Machine-learning estimates for possibly hypothetical materials (not simulated directly):

Compound	Space group	Functional	Estimated electronic band gap [eV]
monoclinic LaLiO2	C2/m, monoclinic	ML-r2SCAN meta-GGA	3.96